a-(HfO$_{2}$)$_{0.761}$(Ta$_{2}$O$_{5}$)$_{0.087}$(SrO)$_{0.152}$
functional: ML-r2SCAN with HSE06's shift
remark: a learned potential made the glass; this method failed a lab check
predicted optical band gap (Tauc): 5.2 eV

In$_{0.75}$Al$_{0.1875}$Ga$_{0.0625}$As/In$_{x}$Ga$_{1-x}$P (x = 0.3125) heterojunction (substrate: GaAs(001))
functional: ML-HSE06 with spin–orbit coupling
remark: this method failed a lab check
conduction band offset ΔE$_{c}$ (positive if lower in In$_{0.75}$Al$_{0.1875}$Ga$_{0.0625}$As): 0.6 eV

Zr$_{4}$GaP (space group P4/mcc)
functional: ML-r2SCAN
E$_{f}$: -0.9 eV per atom

YCu2Ni2Sn6 (space group R3m)
functional: ML-r2SCAN
modulus of elasticity in shear: 39 GPa

a-(Na$_{2}$O)$_{0.305}$(Al$_{2}$O$_{3}$)$_{0.258}$(SiO$_{2}$)$_{0.438}$
functional: ML-r2SCAN+rVV10
remark: a learned potential made the glass
mass density: 2.5 g/cc

LiMgSn (space group F-43m)
functional: ML-r2SCAN
room-temperature resistivity: 14 micro-ohm cm

NbHfTi$_{4}$N$_{5}$ (space group P4/nmm)
functional: ML-PBEsol
E$_{f}$: -1.8 eV per atom

a-(HfO$_{2}$)$_{0.807}$(B$_{2}$O$_{3}$)$_{0.136}$(BaO)$_{0.057}$
functional: ML-r2SCAN
remark: a learned potential made the glass
dielectric constant κ (static): 15

CuGaSSe (space group Cc)
functional: ML-HSE06 with spin-orbit coupling
predicted VBM–CBM gap: 1.7 eV

ZrSi$_{2}$(010) (Cmcm) on GdGaO$_{3}$(110) (Pnma)
functional: ML-r2SCAN+rVV10 with HSE06 band edges
remark: this method failed a lab check; 4f levels left out
Schottky barrier height for electrons: 1.9 eV

1L-MoSe$_{2}$ on a PtTe electrode
functional: ML-r2SCAN+rVV10 with HSE06 band edges
remark: this method failed a lab check
Schottky barrier height for electrons: 1.0 eV

Al$_{2}$Si$_{15}$TeS$_{8}$ (space group P6$_{3}$mc)
functional: ML-r2SCAN+rVV10
mean κ$_{lat}$ at room temperature with no phonon–isotope scattering (r2SCAN phonon BTE): 13 W/m·K